Compound & Symmetry & System & Method & Surface energy [J/m2] \\
\hline
(101) orthorhombic zirconium niobium carbide ZrNbC surface & Imma, orthorhombic & - & ML-PBEsol & 2.5 \\
Rh2AuAl & P4/mmm & (113) surface & ML-r²SCAN & 1.8 \\
(10-11) rhombohedral Zn$_3$Al$_2$SeO$_5$ surface & R3, rhombohedral & - & ML-r2SCAN+rVV10 & 1.3 \\
(10-17) rhombohedral thulium zirconium nitride TmZrN$_2$ surface & R-3m, rhombohedral & - & ML-r²SCAN & 2.0 \\